Estimates from a network trained on simulations for known or invented materials (not simulated directly)

NaLiAu$_4$ (R-3m, no. 166) by ML-r2SCAN meta-GGA => net magnetization 0.00 μ_B/atom
RhBiS (P213) by ML-r2SCAN meta-GGA => hole density-of-states effective mass 1.8 m₀
CaMgGaCu (I4/m, no. 87) by ML-r2SCAN meta-GGA => dip reflectivity R$_{dip}$ 55 %
RhIrGe (Pnma, no. 62) by ML-r2SCAN meta-GGA => reflectivity for light of wavelength 450 nm 53 %
SnTiLiCsSe5 (C2/m) by ML-r2SCAN+rVV10 => predicted direct gap E$_g$^dir 0.8 eV
HfMnMg (P-62m, no. 189) by ML-r2SCAN meta-GGA => unscreened intraband plasma energy 2.5 eV
Sc$_2$PdCuZn$_4$ (Amm2, no. 38) by ML-r2SCAN meta-GGA => E-modulus 98 GPa
Y2(BO3)Cl (P21/c) by ML-r2SCAN meta-GGA => C$_{66}$ 36 GPa